Rough figures, taken from calculations and perturbed at random.

Property: Schottky barrier height for electrons; system: a Co(0001)/rock salt-structured LiCl(110) stack; approximate r2SCAN+rVV10 with HSE06 band edges value: about 3.5 eV.
In this work, the segregation energy relative to the bulk for the P-on-Si defect in atomic layer 4 (site 2, next to 4 Si atoms) of the Si/amorphous Co₀.₅₀Si₀.₅₀ junction, sample 1 at the approximate r2SCAN (Ansatz, on VASP's structure) level is -0.46 eV.
If approximate r2SCAN is used for substitutional S on Ge or Si sites at the Si₀.₅Ge₀.₅/Si(110) interface (1.19×10¹⁴ per cm²) (remark: the alloy is an ordered stand-in), the resulting E_seg (from bulk Si) is about -0.06 eV.
Density functional theory with approximate r2SCAN with HSE06 band edges puts the Schottky barrier height for electrons for Al on GaSb(110) (remark: this method failed a lab check: a barrier's change between two contacts on one III–V crystal; this method failed a lab check: a barrier's change between two nitrides or other such compounds on Si or Ge) at -0.1 eV.
If you need the complex binding energy for EF at the VBM (positive if bound) for Al_{B}-N_{B} in h-boron nitride (remark: N_B(+2) may not be converged), approximate HSE06 gives about 1.0 eV.
Evaluating the change in band lineup (In₀.₅Al₀.₅As minus In₀.₅Ga₀.₅As) for substitutional N on the As site at the In₀.₅Al₀.₅As/In₀.₅Ga₀.₅As(001) interface (1.44×10¹⁴ per cm²) with approximate r2SCAN gives about 0.00 eV.
Approximate HSE06 | Al_{Ga}-S_{N} in gallium(III) nitride | complex binding energy for neutral pair from neutral constituents (positive if bound) | -0.02 eV
The approximate dielectric-dependent hybrid with spin–orbit coupling functional places the valence band offset (first layer relative to the second layer) for the LaScO₃/La₀.₅Y₀.₅Sc₀.₇₅In₀.₂₅O₃ heterojunction on a (001) LaScO₃ substrate at 0.0 eV.
Approximate HSE06 puts the complex binding energy for neutral pair from neutral constituents (positive if bound) for Mg on Zn's site next to Na on Zn's site in wurtzite ZnO (P63mc) (remark: a level of Mg_Zn–Na_Zn(0) may be missing; a level of Na_Zn may be missing) at about -0.13 eV.
Our approximate PBE0 estimate of the trap level Et − Ev (0/3−) for Nb_{Zr}-Vac_{Zr} in baddeleyite (zirconium dioxide) (remark: the host may rearrange around Nb_Zr–v_Zr(0)) is 2.2 eV.
Next is Na migration by the interstitial mechanism in La2O3 (P-3m1, hexagonal, charge +1), where approximate HSE06 puts the E_mig within the (0 0 1) plane at 1.2 eV.
The short answer is that the approximate r2SCAN Gibbs energy of GB segregation for antimony in ruthenium at 500 K is about -1.01 eV.
Turning to a Mo₀.₂₅W₀.₇₅Te₂/SnS van der Waals heterostructure (remark: this method failed a lab check: barrier for holes), the approximate r2SCAN+rVV10 with HSE06 band edges valence band offset (bottom layer relative to the top layer) amounts to -0.53 eV.
Our approximate r2SCAN estimate of the ΔE_seg per defect for a 2-fold supercell of the Σ11(113) grain boundary in iridium with phosphorus replacing the host atom at the most spacious site is about -0.47 eV.
For reference, the approximate r2SCAN+rVV10 work of separation without relaxation for monolayer h-BN/V(110) is 1.58 J/m².
The ΔE_seg per defect obtained with approximate LDA (VASP, on a learned potential's structure, mesh ang: 32) for the Ru (101̄1) GB with N interstitials at sites 2 and 3 is -0.75 eV.
At the approximate PBE0 level, the trap level Et − Ev (4+/3+) for Vac_{O}-Vac_{O} in monoclinic zirconium dioxide (P2₁/c) is 3.81 eV.
If you need the impurity energy in bulk Si₀.₅Ge₀.₅ relative to bulk silicon for substitutional N on Ge or Si sites at the Si₀.₅Ge₀.₅/Si(001) interface (1.69×10¹⁴ per cm²) (remark: another sort of site lies lower; the alloy is an ordered stand-in), approximate r2SCAN gives about 0.18 eV.
